# Output of a DFT surrogate for real and hypothetical materials

We ran ML-HSE06 on HgZn$_{7}$Te$_{8}$O$_{32}$ in C2, #5 and found that its predicted band gap is 2.4 eV.
When Bi8Ge7RuTe20 in Cm is calculated with ML-HSE06, the predicted band gap is 0.6 eV.
When Ca$_{3}$Pb(CO$_{3}$)$_{4}$ in R32, #155 is calculated with ML-r2SCAN (remark: without LO-TO splitting), the highest phonon wavenumber at q = 0 (without LO–TO splitting) is 1492 cm⁻¹.
When gallium-tellurium-selenium glass (36 at.% Ga, 11 at.% Te and 53 at.% Se) is calculated with ML-r²SCAN+rVV10 (remark: a learned potential made the glass), the per-atom formation energy is -0.5 eV/atom.
We ran ML-r²SCAN+rVV10 on ML MoSi$_{2}$N$_{4}$ in contact with Al(111) and found that its work of separation without relaxation is 0.3 J m⁻².
When Mg2Al4Pd9 in P42/mbc is calculated with ML-r2SCAN, the room-temperature resistivity is 10 μΩ cm.
When TiN(001) bonded to rock salt-structured VN(110) is calculated with ML-r²SCAN+rVV10 (remark: this method failed a lab check), the interfacial work of separation is 2.5 J m⁻².
We ran ML-r²SCAN+rVV10 on Y2MgS in R-3m and found that its intraband plasma frequency is 3.1 eV.
When sulfur diffusion via vacancies in WS$_{2}$ in C2/m, #12 (path: the easiest) is calculated with ML-r²SCAN+rVV10 on a learned potential's paths, the migration energy barrier is 1.4 eV.
When ScIrGe in Pnma, #62 is calculated with ML-r2SCAN, the room-temperature resistivity is 67 μΩ cm.
We ran ML-r2SCAN on ZrAsS(010) surface in Immm, #71 and found that its E$_{vac}$ − E$_{F}$ is 4.9 eV.
When As and Ba on each other's sites in BaZn2As2 in Pnma (charge: 0) is calculated with ML-r2SCAN, the energy required to interchange two atoms on nearby lattice sites is 4.2 eV.
We ran ML-r²SCAN+rVV10 on Ba6SeS5 in C2/m (at 300 K) and found that its isotope-pure lattice thermal conductivity (LTC) is 5 W/(m·K).
We ran ML-PBEsol on the point defect V_Te[0] in Ag2DyTe in Fm-3m (Te-rich growth conditions) and found that its formation energy E$_{f}$ is 1.7 eV.
When Cs$_{2}$ReOCl$_{5}$ in I4mm, #107 is calculated with ML-r²SCAN+rVV10, the electron band mass is 6 m₀.
When CuZn(110) bonded to ZrO$_{2}$(111) (baddeleyite type) is calculated with ML-r²SCAN+rVV10 (remark: this method failed a lab check), the interfacial work of separation is 0.8 J m⁻².
When amorphous Si52Y48 oxide is calculated with ML-r2SCAN (remark: a learned potential made the glass), the predicted electronic gap counting tail states is 4.6 eV.
When Sr$_{11}$ZnP$_{4}$N$_{4}$ in P1, #1 is calculated with ML-r²SCAN, without spin-orbit coupling, averaged at 300 K, over all directions, the ⟨m$_{h}$*⟩ is 1.5 m₀.
When P63mc GaN(0001)A on P-3m1 Pr2O3(01-11) is calculated with ML-r²SCAN+rVV10 with HSE06 band edges (remark: 4f levels left out), the ΔE$_{v}$ (GaN relative to Pr$_{2}$O$_{3}$) is 0.8 eV.
When InAl2N3 in Cm is calculated with ML-r2SCAN, the compression modulus is 185 GPa.
We ran ML-r2SCAN on BaLaRu$_{4}$ in Pmmm, #47 and found that its predicted band gap is 0.0 eV.
We ran ML-r²SCAN with HSE06's shift on Ti$_{17.8}$Li$_{14.1}$Si$_{8.5}$O$_{59.6}$ glass (remark: a learned potential made the glass; this method failed a lab check) and found that its predicted optical band gap (Tauc) is 4.4 eV.
When Fr$_{4}$K$_{4}$Si$_{3}$SnTe$_{3}$S$_{9}$ in P$\bar{1}$, #2 is calculated with ML-r²SCAN+rVV10, the ΔE$_{f}$ is -1.2 eV/atom.
When PuTe$_{2}$ in P4/nmm, #129 is calculated with ML-r2SCAN, the compression modulus is 54 GPa.
When CrNiF$_{6}$(10$\bar{1}$4) surface in R$\bar{3}$, #148 (from the bulk band edges) is calculated with ML-r²SCAN+U, the VBM depth below vacuum is 9.2 eV.
When Mg$_{18}$Al$_{11}$ in Cm, #8 is calculated with ML-r2SCAN, the predicted band gap is 0.0 eV.
We ran ML-HSE06 on Y2CSeS in P3 and found that its predicted band gap is 1.3 eV.
We ran ML-r²SCAN+rVV10 on CdMnTe2 in P-1 (remark: without LO-TO splitting) and found that its highest phonon wavenumber at q = 0 (without LO–TO splitting) is 186 cm⁻¹.
When C8H5Cl2NO in P21/c is calculated with ML-r2SCAN, the total (electronic + ionic) dielectric constant is 4.2.
When the (111) surface of HfZrO4 in P21212 is calculated with ML-r²SCAN+rVV10, the surface energy σ is 1.7 J m⁻².
When the (0001) surface of SrSeO4 in R-3 is calculated with ML-r²SCAN+rVV10, the VBM depth below vacuum is 6.2 eV.
When monolayer ZrSe2 on Tl(10-10) is calculated with ML-r²SCAN+rVV10 with HSE06 band edges (remark: this method failed a lab check), the Schottky barrier Φ$_{n}$ is 0.2 eV.